AgBMoWO8 (space group #82) by ML-DFT (r2SCAN) → highest thickness coupling coefficient k_t² 0.26 %
SrYPd2Ga2 (space group P-3m1) by ML-DFT (r2SCAN) → predicted band gap including spin-orbit coupling 0.00 eV
amorphous Al2O3–ZrO2–Lu2O3 (33.6 mol% Al2O3, 57.1 mol% ZrO2, 9.3 mol% Lu2O3) by ML-r²SCAN+rVV10 (remark: a learned potential made the glass) → mean bond length 2.024 Å
HfTi4N6 (space group C2/m) by ML-DFT (r2SCAN) → reflectivity for light of wavelength 633 nm 20.3 %